ML-r2SCAN gives the (0001) surface of Ta9Zn8Ga2Te (R3m) a surface energy γ of 1.24 J/m^2.
ML-r2SCAN predicts that the monoclinic V₆Ga₇Fe₂₄Co₄Ni₆(1 1 1̄) surface (Cm) has a surface energy γ of 2.36 J/m^2.
ML-r2SCAN gives the tetragonal CrRh₆Cu(1 1 1) surface (P4/mmm) a surface energy γ of 2.33 J/m^2.
ML-r2SCAN predicts that the monoclinic Ag₂CdGeO₄(0 1 1) surface (Pc) has a surface energy γ of 0.62 J/m^2.
ML-r2SCAN gives the (0001) surface of Sc4S (R-3m) a surface energy γ of 1.14 J/m^2.
ML-r2SCAN predicts that the tetragonal YbAlIn₃Pt₇Rh(0 0 1) surface (I4̄m2) has a surface energy γ of 1.45 J/m^2.
ML-r2SCAN gives the tetragonal FrAuSe₂(3 0 1) surface (P4/mbm) a surface energy γ of 0.19 J/m^2.
ML-r2SCAN+rVV10 gives the (110) surface of AgPtSe2 (I41/amd) a surface energy γ of 0.64 J/m^2.
ML-r2SCAN+rVV10 predicts that the η-Mo₃Co₃N(1 1 1) surface has a surface energy γ of 2.84 J/m^2.
ML-r2SCAN+rVV10 gives the rhombohedral NaC₄O₂N₃(0001) surface (R3̄m) a surface energy γ of 0.21 J/m^2.
ML-r2SCAN+rVV10 predicts that the (311) surface of In2GeF6 (Fm-3m) has a surface energy γ of 0.20 J/m^2.
ML-r2SCAN gives the orthorhombic Mg₅Ga₁₈Fe₃(0 1 2) surface (Pnma) a surface energy γ of 0.91 J/m^2.